- lithium tetrafluoroaurate (C2/c), nickel-on-lithium substitution, in the growth that favours it most: ML-r2SCAN with HSE06 band edges (remark: further charges may be stable) formation energy (EF = Eg/2) 0.86 eV
- CuSrAlTe3 (Cm), Cu vacancy, in the growth that favours it most: ML-r2SCAN+rVV10 with HSE06 band edges (remark: further charges may be stable) formation energy (EF = Eg/2) -0.20 eV
- Cl5CsU (C2/c), cesium vacancy, in the growth that favours it most: ML-r2SCAN+rVV10 with HSE06 band edges (remark: further charges may be stable) formation energy (EF = Eg/2) 0.81 eV
- Ga3La2O8S2 (Pnnm), lanthanum vacancy, in the growth that favours it most: ML-r2SCAN with HSE06 band edges (remark: further charges may be stable) formation energy (EF = Eg/2) 2.20 eV
- ordered In1.5Ga0.5O3 (R-3), hydrogen interstitial defect: an ML model of the study of a defect (r2SCAN, against HSE06's band edges) (remark: further charges may be stable) E_f(defect) at EF = (EV + EC)/2 for the most favorable chemical potentials -0.27 eV
- AgGaSe4Zn2 (I-42m), palladium-on-gallium substitution, in the growth that favours it most: ML-r2SCAN with HSE06 band edges (remark: further charges may be stable) formation energy (EF = Eg/2) 1.47 eV
- Li3SbO4 (P2/c), Si on Sb's site, in the growth that favours it most: ML-r2SCAN with HSE06 band edges (remark: further charges may be stable) formation energy (EF = Eg/2) 1.57 eV
- silicon disulfide (P2_1/c), nitrogen-on-sulfur substitution, in the growth that favours it most: ML-r2SCAN+rVV10 with HSE06 band edges (remark: further charges may be stable) formation energy (EF = Eg/2) 1.71 eV